Neither calculated nor measured, every value below is a machine-learned model's estimate of what the named method would find. Some random noise has been added.

The estimated HSE06 result for the binding energy (positive if they attract) (between neutral defects) of a defect pair of nickel replacing germanium and calcium replacing germanium in zincblende Si0.5Ge0.5 (F-43m, No. 216, alloy in an ordered configuration) is 1.20 eV.
With exchange and correlation described by estimated r2SCAN, the interfacial segregation energy for RhGe on Ge(001) with Sb occupying one Ge site at the interface (remark: an idealized interface) is about -1.2 eV.
Estimated HSE06 binding energy (positive if they attract) (between neutral defects) for the (Ni_{i}–F_{O}) defect complex in wurtzite zinc oxide (P6_3mc): 0.44 eV.
Modelling the TiN(001)/TiSi2(001) (C49 type) interface with 6.3 atoms of C per square nanometre (remark: not checked against measurements) with estimated r2SCAN, one finds that the work of separation after relaxation is 0.61 J/m².
The value we adopt for the estimated r2SCAN interface segregation energy (lowest-energy interface site minus semiconductor bulk site) of the S interstitial sitting between the K film and the Si(001) surface (remark: an idealized interface) is about -4.83 eV.
For S on Ge's site next to interstitial Cu in zinc-blende SiGe (F-43m, an ordered alloy), we find the estimated HSE06 binding energy (positive if they attract) (between neutral defects) to be 0.9 eV.
The estimated r2SCAN result for the segregation energy of substitutional As in the interfacial region of Ca5Ge3/Si(001) (remark: an idealized interface) is about -1.1 eV.
System: an interstitial O atom placed at the Ru-on-Ge(110) interface (remark: an idealized interface); functional: estimated r2SCAN; segregation energy (negative when the best interface site is more stable than a site inside the semiconductor): -0.7 eV.
Within the estimated r2SCAN approximation, the separation energy per unit area (after relaxation, impurity kept on the side that minimizes the energy) for the Au(111)/B-terminated aluminium diboride-type NbB2(0001) interface with 1.2e15 F atoms per square centimetre (remark: not checked against measurements) takes the value 0.24 J/m².
